Estimates, from a fitted model

ML-estimated melting point [K]:
Ag1.88Na0.12In2SiSe6 = 1100
BaPb2 = 1100
Nd6WS12 = 1700
rubidium calcium chloride = 1000
CeBr3O9 = 600
P4/mmm Ta3C = 3000
PrK3IrBr9 = 860
LaHf = 1600
LiRh2 = 1500
K3PrI6 = 850
TeSbBr = 670
HoSi2Br11 = 470
Er2OSe2 = 1900
TiAg2 = 1300
Cr5Ge3 = 1400
Cu3Ga7 = 630
La2FeF9 = 1200
Ba2NiF6 = 1500
Rb3ScGeF10 = 980
Cl3N = 190
YCo = 1400
MgSn = 780
indium(III) chloride = 680
P2_1/c EuVClO3 = 1500
P2O = 730
CaZnCl4 = 750
Sc3Sn3Co3Se7 = 1300
Pm-3m HfZn = 1600
NaReSe4 = 850
SrCdGeSe4 = 1200
Pnma NCl3Se = 290
Na3LaCl6 = 850